## crystalline ReZr on amorphous HfSiO4
ML-r2SCAN meta-GGA results
remark: a learned potential made the glass
ideal work of separation with unrelaxed surfaces: 3.02 J/m2

## Al<sub>2</sub>O<sub>3</sub> with a Fe<sub>3</sub>Nb metal gate
ML-r2SCAN meta-GGA results
remark: a learned potential made the glass
ideal work of separation with unrelaxed surfaces: 2.43 J/m2